Surrogate-model predictions

- monoclinic HfO2, F_O-Te_O complex: estimated HSE06 energy gain upon F_O(+1) + Te_O(+4) → F_O–Te_O(+5) -0.42 eV
- β-Si3N4, La on Si's site next to Te on N's site: estimated HSE06 reaction energy gain for La_Si(0) + Te_N(+1) → La_Si–Te_N(+1) 1.52 eV
- C in Fd-3m, Cu_i-Mn_i complex: surrogate HSE06 (remark: shallow levels aren't counted) ε(+2/+1) − E_V 1.56 eV
- SnO2 in P42/mnm, interstitial Ti diffusion, rutile, charge +2: surrogate r2SCAN diffusion barrier 1.14 eV